Surrogate-model predictions

| Crystal | Method | Remark | Work of separation [J/m²] |
|---|---|---|---|
| NiSi(001)/TmNiSb(100) | ML-predicted r2SCAN+rVV10 | this method failed a lab check: work of separation | 2.49 |
| Pnma ZrPtGe(001) on P63/mmc Er(10-11) | ML-predicted r2SCAN+rVV10 | - | 3.63 |
| Ta2N(10-10)/ScGe(001) | ML-predicted r2SCAN+rVV10 | - | 3.01 |
| Im-3m Li(111) on Cmcm NbB(001) | ML-predicted r2SCAN+rVV10 | - | 2.42 |
| TiW(111) [bcc (111)]/HfMo2(111) | ML-predicted r2SCAN+rVV10 | - | 5.36 |
| MgAg(111)/Li3Sb(111) | ML-predicted r2SCAN+rVV10 | this method failed a lab check: work of separation | 1.35 |
| I4/mmm La2BiO2(101) on P4/mbm YB4(100) | ML-predicted r2SCAN+rVV10 | - | 2.18 |
| AuSn4(110)/MgBr2(0001) | ML-predicted r2SCAN+rVV10 | this method failed a lab check: work of separation | 0.19 |
| BaSnO3(100)/ZnGeAs2(100) | ML-predicted r2SCAN+rVV10 | - | 1.23 |
| Pt2Si3(10-10)/Mo(100) | ML-predicted r2SCAN+rVV10 | - | 4.52 |
| Al(111) on Ni2Si(101) (Co2Si structure) | ML-predicted r2SCAN+rVV10 | this method has passed no lab check, and failed one on pairs that react | 3.13 |
| interface between CuAu(101) and litharge-type SnO(001) | ML-predicted r2SCAN+rVV10 | this method failed a lab check: a work of adhesion's change between two substrates | 1.01 |